Nb6K2P3S6 (Pmc21, #26), S vacancy (V_{S}) diffusion, path: the easiest by ML-r²SCAN on a learned potential's paths => migration barrier 1.73 eV
Zn(0001) on SrSnO3(001) (orthorhombic perovskite structure) by ML-r²SCAN+rVV10 with HSE06 band edges => E_c − E_F at the interface 0.20 eV
ordered LuI1.5Cl1.5 (P-6, #174) by ML-r²SCAN+rVV10 => estimated E_g 3.46 eV
BaS2Al2 (I4/mmm, #139), one aluminum and one sulfur atom with their lattice sites swapped, charge: 0 by ML-r²SCAN => energy cost of swapping two nearby atoms 3.55 eV
a-Ho0.6Hf0.4O1.24N0.31 deposited on Ge7Sn by ML-r²SCAN with hybrid band edges (remark: a learned potential made the glass; this method failed a lab check; 4f levels left out) => conduction-band offset (Ho0.6Hf0.4O1.24N0.31 minus Ge7Sn) 2.71 eV
(01-12)-oriented Pt3MnTe8 surface (R-3m, #166) by ML-PBEsol => WF 4.88 eV
barium orthoborate (R-3c, #167) by ML-G0W0 with spin-orbit coupling => estimated E_g 6.87 eV
V3S4 (R-3), V and S on each other's sites, charge: 0 by ML-r²SCAN => energy cost of swapping two nearby atoms 7.06 eV
Ag5Cs9O7 (I-42m, #121) by ML-r²SCAN+rVV10 => estimated E_g 1.91 eV
Ga15AuIr24La8 (Cmm2, #35) by ML-r²SCAN => estimated E_g 0.00 eV
Ca3Ta4As2O18 (Pca21), (010) surface by ML-r²SCAN => specific surface energy 0.98 J/m^2
YBa2SbO6 (R-3, #148) by ML-r²SCAN (remark: without LO-TO splitting) => highest Γ-point phonon frequency 761 cm^-1